Properties predicted by machine learning for materials that may not exist (not calculations).

According to ML-r2SCAN meta-GGA, the Si(110)–TaNi2 interface, with As segregated at the interface has an interface energy of 0.2 J/m².
At the ML-r²SCAN+rVV10 level, melt-quenched amorphous 64.1HfO2-27.2SiO2-8.7Al2O3 (mol%) (remark: a learned potential made the glass) shows a formation energy of -3.4 eV/atom.
At the ML-r²SCAN+rVV10 with HSE06 band edges level, the Zr(0001)/ML WSi2N4 junction (remark: this method failed a lab check) shows an electron barrier of 0.4 eV.
According to ML-r²SCAN with HSE06 band edges, a nitrogen substitutional on oxygen in MgGeO3 [C2/c] (remark: further charges may be stable) has a transition level above valence band (0/-1) of 2.2 eV.
According to ML-r²SCAN+rVV10, melt-quenched amorphous La0.49Al0.27Ga0.24O0.879N0.414 (remark: a learned potential made the glass) has a formation energy of -2.6 eV/atom.
At the ML-r²SCAN+rVV10 level, Co(0001)/WB(112) (remark: this method failed a lab check) shows a work of separation of 4.4 J/m².
At the ML-r²SCAN+rVV10 level, Ag2ZnSiTe2Se2 (001) [C2] shows a surface energy of 0.5 J/m².
At the ML-r²SCAN+rVV10 level, Hg2CdTe3 (31-1) [Cc] (from the bulk band edges) shows an ionization energy of 5.2 eV.
According to ML-r²SCAN+rVV10, NiAl(110) (Pm-3m) with a BaNbO3(100) (Pm-3m) overlayer (remark: this method failed a lab check) has a work of separation of 1.7 J/m².
At the ML-r²SCAN+rVV10 level, H21C16S2Br2O4 [Imm2] shows an electron effective mass of 9 electron masses.
According to ML-r2SCAN meta-GGA, a neutral oxygen vacancy defect in MnSnGeO6 [P42nm] (μ_O at the O-rich limit) has a formation energy of 3.1 eV.
At the ML-r²SCAN+D4 level, SeS (102) [Fddd] shows an ionization energy of 5.5 eV.
At the ML-r2SCAN meta-GGA level, one aluminum and one nitrogen atom with their lattice sites swapped in 3C-AlN (charge: 0) shows an energy to exchange two nearby atoms of 14.4 eV.
At the ML-r²SCAN+rVV10 level, amorphous As47Bi15Se38 (remark: a learned potential made the glass) shows a Young's modulus of 21 GPa.
At the ML model of a dielectric-dependent hybrid + SOC level, the junction between LaAlxIn1−xO3 (x = 0.5) and SrGeO3, strained to NaSbO3 (001) (remark: this method failed a lab check) shows a hole barrier from the first layer into the second of 0.0 eV.
According to ML-r2SCAN meta-GGA, the Si(111)–Nb3Os interface, with Mo segregated at the interface has an interface energy of 0.3 J/m².
According to ML-r²SCAN with HSE06's shift, amorphous La59Ba41 oxide (remark: a learned potential made the glass; this method failed a lab check) has an estimated Tauc gap of 4.3 eV.
According to ML-r²SCAN with HSE06's shift, melt-quenched amorphous 85.9SiO2-9.4SrO-4.7Al2O3 (mol%) (remark: a learned potential made the glass; this method failed a lab check) has an estimated Tauc gap of 7.0 eV.
At the ML-r2SCAN meta-GGA level, a dilute Mn solute in Hf [P6/mmm] shows a heat of solution from its element of 0.5 eV.
According to ML-r²SCAN with HSE06 band edges, the 6H-SiC(000-1)–MoNi3 interface (remark: this method failed a lab check) has an electron barrier of 1.2 eV.
According to ML-r2SCAN meta-GGA, ScPd6Sb [Fm-3m] has a plasma frequency of 2.7 eV.
According to ML-r²SCAN+rVV10, Ge7Sb7Mo5Se36 (010) [C2/c] has a surface energy of 0.3 J/m².
According to ML-r2SCAN meta-GGA, sulfur dissolved at low concentration in Mn [I-43m] has a heat of solution from its element of -0.6 eV.
At the ML-HSE06 hybrid DFT level, a nickel substitutional on silver in AgMg2AlSe4 [I-42m] (remark: further charges may be stable) shows a transition level above valence band (+1/0) of 1.2 eV.